# Neural-network predictions for known or invented materials

When triclinic ordered In₀.₅Al₀.₅Se (space group P-1) is calculated with ML-r2SCAN + SOC, the coefficient α of the linear-in-k spin splitting in the conduction band is 0.0000 eV Å.

We ran ML-r2SCAN + SOC on monoclinic KNaAgSb (space group P2₁/m) and found that its coefficient α of the linear-in-k spin splitting in the conduction band is 0.0000 eV Å.

When monoclinic CaVO₂(SbO₄) (space group P2₁/c) is calculated with ML-r2SCAN + SOC, the coefficient α of the linear-in-k spin splitting in the conduction band is 0.0000 eV Å.

We ran ML-r2SCAN + SOC on triclinic C₁₄H₉IN₂ (space group P-1) and found that its coefficient α of the linear-in-k spin splitting in the conduction band is 0.0000 eV Å.

We ran ML-r2SCAN + SOC on orthorhombic TlHCN₂ (space group Pnna) and found that its coefficient α of the linear-in-k spin splitting in the conduction band is 0.0000 eV Å.

When tetragonal Rb₆MgCl₈ (space group P4/mmm) is calculated with ML-r2SCAN + SOC, the coefficient α of the linear-in-k spin splitting in the conduction band is 0.0000 eV Å.

We ran ML-r2SCAN + SOC on Pt(SO4)2 (space group C2/m) and found that its coefficient α of the linear-in-k spin splitting in the conduction band is 0.0000 eV Å.

When BiInO2(OH)2 (space group Cm) is calculated with ML-r2SCAN + SOC, the coefficient α of the linear-in-k spin splitting in the conduction band is 0.5735 eV Å.

We ran ML-r2SCAN + SOC on CdMgTe2 (space group Pmn21) and found that its coefficient α of the linear-in-k spin splitting in the conduction band is 0.1074 eV Å.

We ran ML-r2SCAN + SOC on orthorhombic MgWO₄ (space group Pbcn) and found that its coefficient α of the linear-in-k spin splitting in the conduction band is 0.0000 eV Å.

When tetragonal NaBaBe₃As₃ (space group P4/nmm) is calculated with ML-r2SCAN + SOC, the coefficient α of the linear-in-k spin splitting in the conduction band is 0.0000 eV Å.

We ran ML-r2SCAN + SOC on orthorhombic ordered LiGe₀.₅Si₀.₅S₂ (space group Pmn2₁) and found that its coefficient α of the linear-in-k spin splitting in the conduction band is 0.0931 eV Å.

We ran ML-r2SCAN + SOC on triclinic C₁₃H₉IN₂O₆ (space group P-1) and found that its coefficient α of the linear-in-k spin splitting in the conduction band is 0.0000 eV Å.

When orthorhombic Cs₂Ag₂HfTe₄ (space group C222) is calculated with ML-r2SCAN + SOC, the coefficient α of the linear-in-k spin splitting in the conduction band is 0.1709 eV Å.

We ran ML-r2SCAN + SOC on hexagonal Sn₃S₇O₁₉ (space group P6₃/m) and found that its coefficient α of the linear-in-k spin splitting in the conduction band is 0.0000 eV Å.

When triclinic PtH₂F₄ (space group P-1) is calculated with ML-r2SCAN + SOC, the coefficient α of the linear-in-k spin splitting in the conduction band is 0.0000 eV Å.